## NiCuAgZn in Pmmm
ML-DFT-r2SCAN results
reflectivity for light of wavelength 450 nm: 56.9 %

## Cu3Zn7 in C2/m
ML-DFT-r2SCAN results
reflectivity for light of wavelength 450 nm: 70.9 %

## Pd3Pt4 in R-3m
ML-r2SCAN+rVV10 results
reflectivity for light of wavelength 450 nm: 71.4 %

## Ba2Sr2La3 in R-3m
ML-DFT-r2SCAN results
reflectivity for light of wavelength 450 nm: 59.7 %

## NbPt2 in Cmcm
ML-DFT-r2SCAN results
reflectivity for light of wavelength 450 nm: 55.6 %

## PdPt5Ga2 in Pbam
ML-DFT-r2SCAN results
reflectivity for light of wavelength 450 nm: 64.2 %

## CaGa2Al in Cmcm
ML-DFT-r2SCAN results
reflectivity for light of wavelength 450 nm: 64.0 %

## NaLiBe8Cu2 in P1
ML-DFT-r2SCAN results
reflectivity for light of wavelength 450 nm: 51.7 %